Rough figures, taken from calculations and perturbed at random

α-Al2O3 [R-3c], La-on-Al substitution next to substitutional Si on the Al site by approximate HSE06 => transition level for +3/+2 relative to the VBM -0.05 eV
monoclinic HfO2 [P21/c], La substituting for Hf and C substituting for O side by side by approximate HSE06 => defect-pair binding energy for C_O(0) + La_Hf(-1) → C_O–La_Hf(-1) 1.09 eV
monoclinic ZrO2 [P21/c], complex of Hf in place of one Zr atom and Nb substituting for Zr by approximate HSE06 => ε(0/-1) − E_V 3.9 eV